Approximate values: calculated results with some random noise added.

Turning to tin replacing silicon paired with fluorine replacing oxygen in quartz (silica) (P3221) (remark: the host may rearrange around F_O–Sn_Si(-1)), the approximate DFT (r2SCAN) E_b for (F_{O}–Sn_{Si})⁻ formed from F_{O}⁻ + Sn_{Si}⁰ (energy released on pairing) amounts to about 2.56 eV.
Applied to Hf(0001) on a BN(110) (zinc blende structure) substrate (remark: this method failed its lab check), approximate r²SCAN+rVV10 gives the work of separation as 3.1 J/m².
As for LaLuO3(100) grown on Ca3PN(110), the VBO (LaLuO3 − Ca3PN) with approximate r²SCAN+rVV10 with HSE06 band edges comes out at -3.58 eV.
We report the approximate r²SCAN (VASP, relaxed, k points: 4, spin orbit: False) bulk-to-site segregation energy for the Sb-doped a-Ti0.50Si0.50/Si contact (sample 14, dopant on Si site 1 in plane 4, with 4 Si neighbors) as -0.41 eV.
Note on nitrogen replacing sulfur paired with chlorine replacing sulfur in tungstenite (tungsten disulfide) (P63/mmc): E_b for neutral defects (energy released on pairing) with approximate hybrid DFT (HSE06) is 1.54 eV.
Going by approximate r²SCAN+rVV10 with HSE06 band edges, the Φ_Bn for 1L-BiOI/HfSiS (remark: this method failed a lab check: a barrier's change between two contacts, against spectra) should be -0.3 eV.
[approximate DFT (r2SCAN)] The energy at the As site in the seventh atomic layer of GaAs relative to the main interface site for the Al0.5Ga0.5As/GaAs(001) heterostructure with an interfacial As atom replaced by P (1.56·10¹⁴ at./cm²) is about 0.03 eV.
For reference, the approximate DFT (r2SCAN) upper bound to the energy barrier for migration in three dimensions for F migration by the vacancy mechanism in GaN (P63mc, wurtzite, on N's site, paired with a vacancy of N, charge +3) (remark: The guest and the vacancy have formal charges of one sign, so they may repel, and be kept together only by the definition) is 4.10 eV.
The CBO (Sb2S3 − Si3N4) that approximate r²SCAN+rVV10 with HSE06 band edges assigns to Sb2S3(100) grown on trigonal Si3N4(10-10) is about -4.2 eV.
If you need the bulk-to-site segregation energy for the Ga_Si defect coordinated to 2 Ge and 2 Si at site 2 in plane 2 of Si0.5Ge0.5/a-Ni0.50(Si,Ge)0.50 junction sample 1, approximate r²SCAN (VASP, relaxed) gives about -0.23 eV.
At the approximate DFT (r2SCAN) level, the vacancy formation energy for V_{Al}-mediated Ru_{Al} diffusion in aluminum is about 0.8 eV.
For substitutional phosphorus paired with substitutional germanium in silicon, approximate hybrid DFT (HSE06) gives the E_b for neutral defects (energy released on pairing) as -0.05 eV.
According to approximate DFT (r2SCAN), the three-dimensional migration energy for Br migration by the interstitial mechanism in GeO2 (P42/mnm, rutile, charge -1) equals about 1.08 eV.
The predicted segregation energy at the most favourable site for Br in Au at 600 K, using approximate DFT (r2SCAN), is about -0.86 eV.
The value we adopt for the approximate DFT (r2SCAN) VBO (Si0.5Ge0.5 − Ge) of the interface of Si0.5Ge0.5 on Ge(001) (remark: the alloy is an ordered stand-in) is about 0.0 eV.
